Estimates, from a fitted model

# ML-estimated Young modulus [GPa]; ML-estimated highest phonon frequency [meV]; ML-estimated thermal conductivity λ [W/m·K]; ML-estimated melting temperature [K]
MnHfSb 142 30.2 9.2 1800
B<sub>2</sub>Rh<sub>3</sub> 223 80.5 18.2 1700
Nb<sub>0.22</sub>Ti<sub>2.78</sub>AlC<sub>2</sub> 295 82.5 25.1 2400
rhombohedral Se<sub>7</sub>Co<sub>6</sub> [R-3m] 104 32.6 3.16 1200
V2As0.3P0.7C 337 84.3 26.2 2200
Ru<sub>2</sub>Bi<sub>4</sub>Mg 84 32.7 2.63 1100
Sn<sub>2</sub>Nb<sub>3</sub>Zr<sub>2</sub>N<sub>3</sub> 209 68.5 11.2 2000
WTiS<sub>4</sub> 80 51.6 7.7 1500